Estimates, from a fitted model

Worth remembering: RuSe<sub>2</sub>O<sub>8</sub> has an ML-estimated energy gap of 1.73 eV.
At room temperature the ML-estimated E_g of Hg<sub>6</sub>O<sub>5</sub>F<sub>2</sub> is approximately 2.2 electron-volts.
Right, the ML-estimated band gap of barium magnesium gallium selenide (BaMgGa<sub>2</sub>Se<sub>5</sub>) is 2.93 eV.
lanthanum yttrium hydride (La<sub>0.4</sub>Y<sub>0.6</sub>H<sub>3</sub>) possesses an ML-estimated band gap of 2.18 eV.
Furthermore, Bi<sub>2</sub>CrCl<sub>2</sub>O<sub>11</sub> exhibits an ML-estimated energy gap of 2.9 eV.
Ga<sub>2</sub>SiSnS<sub>6</sub> has an ML-estimated bandgap of 1.5 electron-volts at room temperature.
calcium cadmium selenide (CaCdSe<sub>2</sub>) has an ML-estimated fundamental band gap that is 3.17 electron-volts.
fwiw the ML-estimated band gap of Na2BaSiS4 is 4.24 electron volts
The accepted ML-estimated energy gap of strontium lead oxide (Sr<sub>0.16</sub>Pb<sub>1.84</sub>O<sub>3</sub>) is 2.04 electron volts.